Estimated by a model fitted to DFT

When interstitial H next to interstitial O in 2H-WSe2 in P63/mmc is calculated with estimated HSE06, the pairing energy for (H_i–O_i)• formed from H_i• + O_i× (> 0 is attractive) is 0.38 eV. We ran surrogate HSE06 on a pair made of a N dopant on an As site and interstitial Cr in cubic gallium arsenide and found that its pairing energy for neutral defects (> 0 is attractive) is 0.44 eV. We ran ML-HSE06 on a pair made of an Al dopant on an In site and a Sn dopant on a Ga site in InGaZnO4 (IGZO) in #10 (ordered alloy) and found that its pairing energy for (Al_In–Sn_Ga)• formed from Al_In× + Sn_Ga• (> 0 is attractive) is 0.05 eV. When a pair made of an As dopant on an O site and interstitial Cu in low quartz (silica) is calculated with estimated HSE06, the pairing energy for (As_O–Cu_i)••• formed from As_O• + Cu_i•• (> 0 is attractive) is -0.75 eV. We ran ML-estimated HSE06 on F on N's site next to interstitial Ga in wurtzite GaN in P63mc and found that its pairing energy for (F_N–Ga_i)′ formed from F_N× + Ga_i• + 2 e⁻ (> 0 is attractive) is 2.03 eV. We ran surrogate HSE06 on N on O's site next to interstitial O in HfZrO4 in Pc (an ordered alloy) and found that its pairing energy for (N_O–O_i)• formed from N_O• + O_i× (> 0 is attractive) is 2.11 eV. When Zn on Al's site next to interstitial Mn in θ-Al2O3 in C2/m is calculated with ML-estimated HSE06, the pairing energy for (Zn_Al–Mn_i)′ formed from Zn_Al′ + Mn_i× (> 0 is attractive) is 0.33 eV. We ran ML-estimated HSE06 on a pair made of a Li dopant on an Al site and a Na dopant on an Al site in wurtzite aluminum nitride and found that its pairing energy for neutral defects (> 0 is attractive) is 1.46 eV. When a pair made of a Cl dopant on a C site and a Zn dopant on a C site in 3C-silicon carbide in #216 is calculated with ML-HSE06, the pairing energy for neutral defects (> 0 is attractive) is 3.43 eV. We ran ML-predicted HSE06 on a pair made of a vacancy and interstitial vanadium in diamond cubic silicon in #227 and found that its pairing energy for Fermi level in the middle of the gap (> 0 is attractive) is 2.65 eV. We ran surrogate HSE06 on S on O's site next to interstitial Cl in wurtzite ZnO in P63mc and found that its pairing energy for Fermi level at the conduction band minimum (> 0 is attractive) is 0.07 eV. When a pair made of a Sr dopant on a Hf site and interstitial Fe in baddeleyite-type hafnium oxide is calculated with estimated HSE06, the pairing energy for (Sr_Hf–Fe_i)•• formed from Sr_Hf′ + Fe_i••• (> 0 is attractive) is 2.06 eV. When Sr on Zr's site next to interstitial Cu in monoclinic ZrO2 in P21/c is calculated with ML-HSE06, the pairing energy for (Sr_Zr–Cu_i)′ formed from Sr_Zr′′ + Cu_i• (> 0 is attractive) is 0.65 eV. When a pair made of an O dopant on a Se site and Se on the Zn site in zinc-blende ZnSe is calculated with estimated HSE06, the pairing energy for (O_Se–Se_Zn)′′ formed from O_Se× + Se_Zn′′ (> 0 is attractive) is 0.66 eV. When a pair made of a C dopant on a Si site and a Fe dopant on a Si site in sinoite (disilicon dinitride oxide) is calculated with ML-estimated HSE06, the pairing energy for (C_Si–Fe_Si)′ formed from C_Si× + Fe_Si′ (> 0 is attractive) is 0.49 eV. When a pair made of a substitutional Zn atom and interstitial Cl in alpha-germanium is calculated with ML-HSE06, the pairing energy for Fermi level in the middle of the gap (> 0 is attractive) is 1.03 eV.